{"compound": "melt-quenched amorphous Hf23Al8.1Zr4.2O60.8N3.9", "method": "ML-r²SCAN with HSE06's shift", "remark": "a learned potential made the glass; this method failed a lab check", "estimated band gap energy by the Tauc method [eV]": 4.63}
{"compound": "amorphous Co57Ba25Sr18 oxide", "method": "ML-r²SCAN with HSE06's shift", "remark": "a learned potential made the glass; this method failed a lab check", "estimated band gap energy by the Tauc method [eV]": 3.84}
{"compound": "amorphous Zr53Hf26Na21 oxynitride with 53% N", "method": "ML-r²SCAN with HSE06's shift", "remark": "a learned potential made the glass; this method failed a lab check", "estimated band gap energy by the Tauc method [eV]": 3.03}
{"compound": "amorphous Ni53Ti47 oxide", "method": "ML-r²SCAN with HSE06's shift", "remark": "a learned potential made the glass; this method failed a lab check", "estimated band gap energy by the Tauc method [eV]": 3.93}
{"compound": "melt-quenched amorphous gallium-tellurium-sulfur (3 at.% Ga, 59 at.% Te and 38 at.% S)", "method": "ML-r²SCAN with HSE06's shift", "remark": "a learned potential made the glass; this method failed a lab check", "estimated band gap energy by the Tauc method [eV]": 0.62}
{"compound": "melt-quenched amorphous Ta22.9Si10.3O44.8N22", "method": "ML-r²SCAN with HSE06's shift", "remark": "a learned potential made the glass; this method failed a lab check", "estimated band gap energy by the Tauc method [eV]": 3.55}
{"compound": "melt-quenched amorphous P18.4Hf7.5In5.3O68.8", "method": "ML-r²SCAN with HSE06's shift", "remark": "a learned potential made the glass; this method failed a lab check", "estimated band gap energy by the Tauc method [eV]": 5.78}
{"compound": "melt-quenched amorphous Hf18Al11.6Ba10.4O52.2N7.8", "method": "ML-r²SCAN with HSE06's shift", "remark": "a learned potential made the glass; this method failed a lab check", "estimated band gap energy by the Tauc method [eV]": 4.32}
{"compound": "melt-quenched amorphous Ti16Si13.9Al4.1O66", "method": "ML-r²SCAN with HSE06's shift", "remark": "a learned potential made the glass; this method failed a lab check", "estimated band gap energy by the Tauc method [eV]": 4.43}
{"compound": "amorphous Sn30W27Ge27S16 oxide", "method": "ML-r²SCAN with HSE06's shift", "remark": "a learned potential made the glass; this method failed a lab check", "estimated band gap energy by the Tauc method [eV]": 4.11}
{"compound": "melt-quenched amorphous hafnium-antimony-selenium (33 at.% Hf, 13 at.% Sb and 54 at.% Se)", "method": "ML-r²SCAN with HSE06's shift", "remark": "a learned potential made the glass; this method failed a lab check", "estimated band gap energy by the Tauc method [eV]": 1.93}
{"compound": "melt-quenched amorphous germanium-arsenic-tellurium (41 at.% Ge, 3 at.% As and 56 at.% Te)", "method": "ML-r²SCAN with HSE06's shift", "remark": "a learned potential made the glass; this method failed a lab check", "estimated band gap energy by the Tauc method [eV]": 0.38}
{"compound": "melt-quenched amorphous germanium-antimony-selenium (40 at.% Ge, 28 at.% Sb and 32 at.% Se)", "method": "ML-r²SCAN with HSE06's shift", "remark": "a learned potential made the glass; this method failed a lab check", "estimated band gap energy by the Tauc method [eV]": 0.42}
{"compound": "amorphous B44Al38Ti18 oxide", "method": "ML-r²SCAN with HSE06's shift", "remark": "a learned potential made the glass; this method failed a lab check", "estimated band gap energy by the Tauc method [eV]": 4.34}
{"compound": "melt-quenched amorphous La-doped WO3 (20 cation % La)", "method": "ML-r²SCAN with HSE06's shift", "remark": "a learned potential made the glass; this method failed a lab check", "estimated band gap energy by the Tauc method [eV]": 4.23}
{"compound": "amorphous Ta73Si18Nb9 oxide", "method": "ML-r²SCAN with HSE06's shift", "remark": "a learned potential made the glass; this method failed a lab check", "estimated band gap energy by the Tauc method [eV]": 4.64}
{"compound": "amorphous Sn63Ag20Ga17 oxide", "method": "ML-r²SCAN with HSE06's shift", "remark": "a learned potential made the glass; this method failed a lab check", "estimated band gap energy by the Tauc method [eV]": 2.08}
{"compound": "amorphous P11Ge77Te12", "method": "ML-r²SCAN with HSE06's shift", "remark": "a learned potential made the glass; this method failed a lab check", "estimated band gap energy by the Tauc method [eV]": 0.31}
{"compound": "melt-quenched amorphous silicon-antimony-tellurium-selenium (25 at.% Si, 37 at.% Sb, 15 at.% Te and 23 at.% Se)", "method": "ML-r²SCAN with HSE06's shift", "remark": "a learned potential made the glass; this method failed a lab check", "estimated band gap energy by the Tauc method [eV]": 0.68}
{"compound": "melt-quenched amorphous (Ti0.85Si0.15)O2", "method": "ML-r²SCAN with HSE06's shift", "remark": "a learned potential made the glass; this method failed a lab check", "estimated band gap energy by the Tauc method [eV]": 4.10}
{"compound": "melt-quenched amorphous Si28.1B10.4O40.6N20.9", "method": "ML-r²SCAN with HSE06's shift", "remark": "a learned potential made the glass; this method failed a lab check", "estimated band gap energy by the Tauc method [eV]": 5.40}
{"compound": "melt-quenched amorphous Bi42.1Zr3.2O25.2N29.6", "method": "ML-r²SCAN with HSE06's shift", "remark": "a learned potential made the glass; this method failed a lab check", "estimated band gap energy by the Tauc method [eV]": 1.95}
{"compound": "melt-quenched amorphous Si18.2Al13.8Ca7.5O52N8.5", "method": "ML-r²SCAN with HSE06's shift", "remark": "a learned potential made the glass; this method failed a lab check", "estimated band gap energy by the Tauc method [eV]": 5.74}
{"compound": "amorphous Ti4Se61Te35", "method": "ML-r²SCAN with HSE06's shift", "remark": "a learned potential made the glass; this method failed a lab check", "estimated band gap energy by the Tauc method [eV]": 0.84}